Surrogate-model predictions

ML-predicted HSE06 predicts that a nearest-neighbor pair of a Sc atom occupying a Hf site and Re substituting for Hf in m-HfO2 (remark: shallow levels aren't counted) has a transition level above valence band (0/-1) of 3.95 eV.